Estimated by a model fitted to DFT

Compound  Functional  Remark  Result
Pnma CaSnO3(001) on Immm Na2PtO2(010)  ML-predicted r²SCAN+rVV10  -  separation work 1.07 J/m²
InP(100) [F4̄3m] covered by FeAs₂(101) [Pnnm]  ML-predicted r²SCAN+rVV10  -  separation work 2.08 J/m²
Bi(0001) on top of Mg-ended MgB₂(0001)  ML-predicted r²SCAN+rVV10  this method has passed no lab check, and failed one on pairs that react  ideal work of separation (W_sep) 0.98 J/m²
P4/mmm MnPt(101) on P63/mmc Mg(0001)  ML-predicted r²SCAN+rVV10  -  separation work 2.54 J/m²
Pm-3m Cu3Au(111) on P-6m2 ZrTe(10-11)  ML-predicted r²SCAN+rVV10  -  separation work 2.36 J/m²
Ce(001) on top of Sn-ended Zr₂SnC(0001)  ML-predicted r²SCAN+rVV10  this method has passed no lab check, and failed one on pairs that react  ideal work of separation (W_sep) 2.92 J/m²
P63/mmc Ru(10-10) on P42/ncm AuI(001)  ML-predicted r²SCAN+rVV10  this method failed a lab check: work of separation  separation work 1.26 J/m²
BaZnOS(010) [Cmcm] covered by ThN(111) [Fm3̄m]  ML-predicted r²SCAN+rVV10  this method failed a lab check: work of separation  separation work 1.05 J/m²
K₂O(111) [Fm3̄m] covered by MgPd(100) [Pm3̄m]  ML-predicted r²SCAN+rVV10  this method failed a lab check: work of separation  separation work 0.6 J/m²
PdP₂O₆(010) [Pmna] covered by MgO(100) [Fm3̄m]  ML-predicted r²SCAN+rVV10  -  separation work 0.81 J/m²
RuTe₂(100) [Pa3̄] covered by Ta₂C(0001) [P3̄m1]  ML-predicted r²SCAN+rVV10  this method failed a lab check: work of separation  separation work 2.67 J/m²
Pnma NiGe(001) on Cmcm YSi(001)  ML-predicted r²SCAN+rVV10  -  separation work 2.23 J/m²
V₆Si₅(010) [Ibam] covered by Ti₅Te₄(110) [I4/m]  ML-predicted r²SCAN+rVV10  -  separation work 1.58 J/m²
ScAuSn(110) [F4̄3m] covered by NdCd(111) [Pm3̄m]  ML-predicted r²SCAN+rVV10  this method failed a lab check: work of separation  separation work 2.19 J/m²
NiF₂(100) [P4₂/mnm] covered by Cu₂GeSe₃(010) [Cc]  ML-predicted r²SCAN+rVV10  -  separation work 0.33 J/m²
InNbO₄(110) [P2/c] covered by NdZn(110) [Pm3̄m]  ML-predicted r²SCAN+rVV10  this method failed a lab check: work of separation  separation work 2.39 J/m²